ML estimates (not calculations):

CaMgTi₂O₆ (R3)
functional: ML-r2SCAN
total (electronic + ionic) dielectric constant: 19.7

K₇LiNb₈O₁₆F₁₆ (P1)
functional: ML-r²SCANh
total (electronic + ionic) dielectric constant: 22.7

Ca₃Co(SO₃)₄ (I4₁/a)
functional: ML-r²SCAN+U and HSE06
total (electronic + ionic) dielectric constant: 7.3

Ba₉Ca₆Ge₅O₂₅ (P4/ncc)
functional: ML-r²SCAN0
total (electronic + ionic) dielectric constant: 16.2

lanthanum orthophosphate (I4̄)
functional: ML-r2SCAN
total (electronic + ionic) dielectric constant: 11.4

Zn₂SiNi₂Ge₃O₁₂ (Pmn2₁)
functional: ML-r²SCAN+U and HSE06
total (electronic + ionic) dielectric constant: 9.0

Sr2FeRuO6 (C2/m)
functional: ML-r²SCAN and HSE06
total (electronic + ionic) dielectric constant: 33.3

TlAlSi₃O₈ (P1̄)
functional: ML-r²SCANh
total (electronic + ionic) dielectric constant: 8.4

SrRh₂O(BO₃)₂ (R32)
functional: ML-r²SCAN+U and HSE06
total (electronic + ionic) dielectric constant: 8.3

Zr₂BeCdO₆ (P4/nmm)
functional: ML-r2SCAN
total (electronic + ionic) dielectric constant: 29.1

K₂NaInF₆ (Fm3̄m)
functional: ML-r2SCAN
total (electronic + ionic) dielectric constant: 8.1

Gd3O4Cl (C2/c)
functional: ML-r2SCAN
total (electronic + ionic) dielectric constant: 14.8